Machine-learning estimates, not calculations

When P4/mmm FePt(001) on Pm-3m KMgF3(110) is calculated with ML-r²SCAN+rVV10 (remark: this method failed a lab check: work of separation), the work of separation is 0.7 J/m².
When the TaSb2(001)/rhombohedral LaAlO3(01-12) interface is calculated with ML-r²SCAN+rVV10 (remark: this method failed a lab check: work of separation), the work of separation is 2 J/m².
When the hexagonal YSi2(11-20)/Sr4P2O(110) interface is calculated with ML-r²SCAN+rVV10 (remark: this method failed a lab check: work of separation), the work of separation is 0.6 J/m².
We ran ML-r²SCAN+rVV10 on brookite-type TiO2(001) covered by Hf(0001) (remark: this method failed a lab check: a work of adhesion's change between two substrates) and found that its work of separation is 2.9 J/m².
We ran ML-r²SCAN+rVV10 on the Ta2C(10-10)/TaNi3(100) interface and found that its work of separation is 5.5 J/m².
When the LaSn3(110)/Cu2ZnSiTe4(110) interface is calculated with ML-r²SCAN+rVV10 (remark: this method failed a lab check: work of separation), the work of separation is 1.1 J/m².
We ran ML-r²SCAN+rVV10 on NiSi2(111) covered by Ru(0001) (remark: this method has passed no lab check, and failed one on pairs that react) and found that its work of separation is 4.4 J/m².
We ran ML-r²SCAN+rVV10 on the RhTe(10-10)/GaAs(110) interface (remark: this method failed a lab check: work of separation) and found that its work of separation is 1.1 J/m².
We ran ML-r²SCAN+rVV10 on the Mg(10-10)/NbSb2(10-1) interface and found that its work of separation is 1.2 J/m².
We ran ML-r²SCAN+rVV10 on the In(101)/LaCrO3(110) interface (remark: this method failed a lab check: work of separation) and found that its work of separation is 1 J/m².
When the YB2(10-10)/Si2N2O(010) interface is calculated with ML-r²SCAN+rVV10 (remark: this method failed a lab check: work of separation), the work of separation is 2.9 J/m².
We ran ML-r²SCAN+rVV10 on the SrZn2P2(0001)/Ba2HfS4(110) interface and found that its work of separation is 0.5 J/m².
We ran ML-r²SCAN+rVV10 on the NiGe(101)/Ag3AsS4(010) interface (remark: this method failed a lab check: work of separation) and found that its work of separation is 1.5 J/m².
When the TaN(10-11) (P-6m2)/RuGe(110) interface is calculated with ML-r²SCAN+rVV10 (remark: this method failed a lab check: work of separation), the work of separation is 3.9 J/m².
We ran ML-r²SCAN+rVV10 on AlF3(10−10) covered by Al(111) (remark: this method failed a lab check: a work of adhesion's change between two substrates) and found that its work of separation is 0.3 J/m².
We ran ML-r²SCAN+rVV10 on P63/mmc Re(0001) on Fm-3m PbSe(100) (remark: this method failed a lab check: work of separation) and found that its work of separation is 1.8 J/m².